Estimates, from a fitted model

Columns: ML-estimated lattice parameter c [angstroms]; ML-estimated melting point [K]; ML-estimated volume per atom [Å³/atom]
CsMgF₃ (caesium magnesium fluoride) (P6₃/mmc, #194) 9.24 1081 17.04
Ba₃GeH₁₂S₂O₁₇ (P6₃/mmc, #194) 10.27 822 11.07
P₂Ga (I4/mcm, #140) 7.77 1156 18.63
Ca₂La₂Ge₃O₁₀ (I4/mmm, #139) 14.63 1735 12.91
Nb₀.₉Sc₀.₁Al₃ (I4/mmm, #139) 11.17 1896 16.05
Ti5Ga2.13Ge0.87 (P63/mcm) 4.790 1827 16.51
K₂.₃₄Cs₀.₆₆Sb₂Au₃ (R3̄m, #166) 23.31 922 31.1
SmCuSbO (P4/nmm, #129) 9.58 1619 18.37